Provenance: each value below was estimated by a machine-learned model emulating the named method, and none was calculated or measured. Some random noise has been added.

According to ML-estimated r2SCAN, the dopant segregation energy (best interface site relative to the semiconductor interior, negative if the interface is preferred) for the TaB2 (AlB2 type)/Si(110) heterointerface hosting one Pd atom in an interstitial position (remark: an idealized interface) equals about -1.9 eV.
Estimated dopant segregation energy (positive if the dopant prefers the semiconductor interior to every interface site) for La5Si3 on Si(001) with a substitutional B atom at the interface (remark: an idealized interface) (ML-estimated r2SCAN): about -1.00 eV.
Q: What is the ML-estimated r2SCAN dopant segregation energy (best interface site relative to the semiconductor interior, negative if the interface is preferred) for the B_Si substitutional defect at the interface of Sr5Si3 on SiGe(001) (remark: an idealized interface)? A: -0.5 eV.
For substitutional Ga on the Si site at the junction of Ti3Sb and Si(001) (remark: an idealized interface), the dopant segregation energy (positive if the dopant prefers the semiconductor interior to every interface site) expected from ML-estimated r2SCAN is -0.9 eV.
Within the ML-estimated r2SCAN approximation, the energy of segregation (dopant at the optimal interface site minus dopant in the semiconductor) for the Li interstitial at an interface site in the Pt (fcc)/SiGe(110) stack (remark: an idealized interface) takes the value about -1.3 eV.
The ML-estimated r2SCAN functional places the interfacial dopant segregation energy for the S interstitial at an interface site in the amorphous Y0.6B0.4O1.5/Si(001) stack (remark: an idealized interface; a learned potential made the glass) at -2.7 eV.
For an interface between Ir2Si (Co2Si type) and Si(111) containing substitutional Sb (remark: an idealized interface), ML-estimated r2SCAN gives the energy of segregation (dopant at the optimal interface site minus dopant in the semiconductor) as -1.1 eV.
The dopant segregation energy (best interface site relative to the semiconductor interior, negative if the interface is preferred) that ML-estimated r2SCAN assigns to substitutional Sb on the Si site in the interfacial region of amorphous SrO/SiGe(001) (remark: an idealized interface; a learned potential made the glass) is -0.5 eV.
Within the ML-estimated r2SCAN approximation, the best-site segregation energy (interface minus semiconductor interior) for the Pt_i defect at the interface of Y2In on SiGe(001) (remark: an idealized interface) takes the value -3.5 eV.
ML-estimated r2SCAN puts the interface segregation energy (referenced to the dopant inside the semiconductor, negative if the best interface site attracts it) for F at an interstitial site where Nb (bcc) meets Si(001) (remark: an idealized interface) at -1.40 eV.
Q: What is the ML-estimated r2SCAN interface segregation energy (referenced to the dopant inside the semiconductor, negative if the best interface site attracts it) for the Ti_i defect at the plane of contact between LaSi and Ge(001) (remark: an idealized interface)? A: about -2.8 eV.
The value we adopt for the ML-estimated r2SCAN segregation energy (minimum dopant energy over interface sites minus its energy within the semiconductor) of the Ru interstitial sitting between the Mo3Ge (A15) film and the Si(001) surface (remark: an idealized interface) is about -2.69 eV.
Here the minimum segregation energy (interface minus semiconductor interior, at the most favourable site) for the B interstitial at an interface site in the Ni2Ge/Si(110) stack (remark: an idealized interface) is given by ML-estimated r2SCAN as -3.1 eV.
For the energy of segregation (dopant at the optimal interface site minus dopant in the semiconductor) for an interstitial Ti atom in the interfacial region of HfGe/Si(110) (remark: an idealized interface), the ML-estimated r2SCAN value is about -2.65 eV.
Checked the ML-estimated r2SCAN interface segregation energy (referenced to the dopant inside the semiconductor, negative if the best interface site attracts it) for S occupying one Si site in the interfacial region of IrO2/Si(111) (remark: an idealized interface) and got -3.2 eV.
The ML-estimated r2SCAN energy of segregation (dopant at the optimal interface site minus dopant in the semiconductor) for the Zr_i defect at the Si(001) face beneath a layer of amorphous Al0.6Si0.4O1.7 (remark: an idealized interface; a learned potential made the glass) is -0.16 eV.
